Machine-learning estimates, not calculations

According to surrogate HSE06, C on Hf's site next to interstitial Cu in polar orthorhombic HfO2 has a complex binding energy, C_Hf(-2) + Cu_i(-1) → C_Hf–Cu_i(-3) of 2.95 eV.